Machine-learning estimates for possibly hypothetical materials (not first-principles results):

We ran ML-r2SCAN+rVV10 on H₆C₇N₂O₃ (space group P6₃mc) and found that its bulk modulus is 16.9 GPa.
When Au₂Ga₄MgY (space group Amm2) is calculated with ML-r2SCAN meta-GGA, the bulk modulus is 95 GPa.